Estimates for ideal, clean interfaces

Task: estimate the estimated r2SCAN+rVV10 result for a trigonal TiTe2(0001)/hexagonal TaB2(0001) stack.
Answer: work of separation (WoS) 1.7 J/m^2

Q: What does estimated r2SCAN+rVV10 give for an orthorhombic SrSn(001)/orthorhombic BaCu2S2(100) stack (remark: this method failed a lab check: work of separation)?
A: The work of separation (WoS) is 1.5 J/m^2.

Q: What does estimated r2SCAN+rVV10 give for I4/mmm In(101) on P4/mmm CoPt(100)?
A: The work of separation (WoS) is 3 J/m^2.

Task: estimate the estimated r2SCAN+rVV10 result for an orthorhombic YGe3(010)/cubic Ni3Si(100) stack.
Answer: work of separation (WoS) 4.4 J/m^2

Task: estimate the estimated r2SCAN+rVV10 result for Fm-3m Au(100) on R-3m PtCoO2(01-12).
Answer: work of separation (WoS) 1.8 J/m^2

Task: estimate the estimated r2SCAN+rVV10 result for Pm-3m NdHg(110) on Pmmn Cu3Al(001).
Answer: work of separation (WoS) 2.3 J/m^2

Q: What does estimated r2SCAN+rVV10 give for an orthorhombic NiGe(001)/cubic Li2Te(110) stack (remark: this method failed a lab check: work of separation)?
A: The work of separation (WoS) is 0.6 J/m^2.

Task: estimate the estimated r2SCAN+rVV10 result for I4/mcm CuAl2(211) on C2/m TaTe2(20-1).
Answer: work of separation (WoS) 0.9 J/m^2

Task: estimate the estimated r2SCAN+rVV10 result for a tetragonal Mo3B2(100)/orthorhombic TaB(001) stack.
Answer: work of separation (WoS) 5 J/m^2

Task: estimate the estimated r2SCAN+rVV10 result for a hexagonal Ho(10-10)/trigonal SrMg2N2(10-11) stack (remark: this method failed a lab check: work of separation).
Answer: work of separation (WoS) 1.6 J/m^2

Task: estimate the estimated r2SCAN+rVV10 result for an orthorhombic LaRh(010)/cubic Y2C3(110) stack.
Answer: work of separation (WoS) 1.7 J/m^2

Task: estimate the estimated r2SCAN+rVV10 result for Immm Nb3B4(001) on Fm-3m Li3Sb(110) (remark: this method failed a lab check: work of separation).
Answer: work of separation (WoS) 1.8 J/m^2